Learned estimates of DFT results for known or invented materials.

[ML-r2SCAN+rVV10 with HSE06 band edges] Ni(111)/ilmenite-type MgTiO₃(0001): electron barrier = 2.14 eV
[ML-r2SCAN+rVV10] CuUI6 (space group C2/m): hole mass = 2.09 m_e
[ML-r2SCAN] (100) Ca₂₃B₆ surface (space group Fm-3m): work function = 2.82 eV
[ML-r2SCAN] CuAuSiTe₃ (space group Pnma), temperature: 300: mean lattice thermal conductivity with one isotope of each element at 300 K by the Boltzmann equation in r2SCAN = 0.66 W/(m K)